Neural-network predictions (not calculations).

Crystal, Symmetry, Case, Functional, Ionization potential [eV]
Na₂PuO₂(BO₃), No. 63, "(110) facet, from the bulk band edges", ML-HSE, 5.92
changchengite (BiIrS), -, "(210) facet, from the bulk band edges", ML-r²SCAN, 4.90
kumtyubeite (Ca₅Si₂O₈F₂), -, "(010) facet, from the bulk band edges", ML-r²SCAN, 5.69
NaTlO, C2/m, "(100) surface, from the bulk band edges", ML-HSE, 4.50
BaSr₂EuO₄F(110) surface, No. 140, from the bulk band edges, ML-r²SCAN, 3.22
Tl₂In₄GeSe₈(001) surface, No. 75, from the bulk band edges, ML-r²SCAN+rVV10, 5.12
InScTeO6, C2/c, "(10-1) surface, from the bulk band edges", ML-r²SCAN, 7.67
Cd₂BeTe₃(010) surface, No. 36, from the bulk band edges, ML-r²SCAN+rVV10, 5.42
Ba4PdO6, R-3c, "(10-17) surface, from the bulk band edges", ML-r²SCAN, 2.92
Ca₅H₂Si₂O₈(10-17) surface, No. 160, from the bulk band edges, ML-r²SCAN+U, 5.24
CuNaF₆(01-12) surface, No. 148, from the bulk band edges, ML-HSE, 10.99
Ra3Ta2O8, R-3m, "(01-12) surface, from the bulk band edges", ML-r²SCAN, 5.72
RbBa4Sb3O, I4/mcm, "(101) surface, from the bulk band edges", ML-r²SCAN, 2.74
Zn₂Mn(PO₄)₂(100) surface, No. 14, from the bulk band edges, ML-HSE, 7.92
HCrP₂O₇(100) surface, No. 4, from the bulk band edges, ML-r²SCAN+U, 8.37
Cu₂(OH)₃F(001) surface, No. 11, from the bulk band edges, ML-HSE, 6.34
BaSr2Sb2, I4/mmm, "(101) surface, from the bulk band edges", ML-HSE, 3.05
hafnium titanate (HfTiO₄), No. 29, "(100) facet, from the bulk band edges", ML-HSE, 8.59
CdSbAsO₆(10-12) surface, No. 163, from the bulk band edges, ML-r²SCAN, 8.26
Cs₂RbRh(CN)₆(010) surface, No. 9, from the bulk band edges, ML-HSE, 8.37
Sn2H3GePO3Cl2, P-1, "(111) surface, from the bulk band edges", ML-HSE, 6.30
potassium lutetium sulfide (KLuS₂), No. 166, "(10-17) facet, from the bulk band edges", ML-r²SCAN+rVV10, 4.74
MgBeSiO(BO3)2, R3, "(2-1-16) surface, from the bulk band edges", ML-HSE, 9.07
RbKLi2Se2, P4mm, "(110) surface, from the bulk band edges", ML-HSE, 4.39
MgMnSnF₆(11-22) surface, No. 149, from the bulk band edges, ML-r²SCAN+U, 6.20
Ca₄SiN₄(010) surface, No. 14, from the bulk band edges, ML-r²SCAN, 2.84
Ba₃Al₂O₅Cl₂(100) surface, No. 139, from the bulk band edges, ML-HSE, 5.32
CsAgPt₃Se₄(20-21) surface, No. 191, from the bulk band edges, ML-HSE, 5.13
LuHgB₅O₁₀(10-2) surface, No. 14, from the bulk band edges, ML-r²SCAN, 7.34
Cd₃Sn₃Hg₃Se₁₁(010) surface, No. 15, from the bulk band edges, ML-r²SCAN+rVV10, 5.54
PbTe2O5, P21/c, "(100) surface, from the bulk band edges", ML-r²SCAN, 5.99
BiB₂O₄F(10-12) surface, No. 145, from the bulk band edges, ML-HSE, 8.18